Approximate values: calculated results with some random noise added.

Result for a N_O-Al_Si pair in hafnon (HfSiO4), approximate HSE06 level, association energy for neutral defects (isolated defects minus complex): about 1.85 eV.
Approximate HSE06 association energy for neutral defects (isolated defects minus complex) for a La_Hf-F_O pair in orthorhombic HfO2 (Pca21, No. 29): 5.20 eV.
Approximate HSE06 predicts the association energy for neutral defects (isolated defects minus complex) for a V_O-Hf_Y pair in cubic Y2O3 to be 0.1 eV.
Modelling a S_P-C_P pair in ZB InP with approximate HSE06, one finds that the association energy for neutral defects (isolated defects minus complex) is 1.7 eV.
Approximate HSE06 predicts the association energy for neutral defects (isolated defects minus complex) for a Li_Zn-Ga_Zn pair in monoclinic InGaZnO4 (P2/m, No. 10, alloy in an ordered configuration) to be about 2.8 eV.
The entry for a Li_i-Zn_Si pair in diamond cubic Si (Fd-3m, No. 227) records the approximate HSE06 association energy for neutral defects (isolated defects minus complex) as 1.50 eV.
